| Formula | Functional | Remark | low-frequency dielectric constant |
|---|---|---|---|
| amorphous Pb31Se36S33 | ML-r²SCAN | a learned potential made the glass | 22 |
| GeTeOx glass (Ge:Te = 52:48) | ML-r²SCAN | a learned potential made the glass | 12 |
| Mo0.57O0.43 glass (mass density 2.168 g cm⁻³) | ML-r²SCAN | a learned potential made the glass | 17 |
| Zn0.71Mg0.2Ge0.09Ox glass | ML-r²SCAN | a learned potential made the glass | 11 |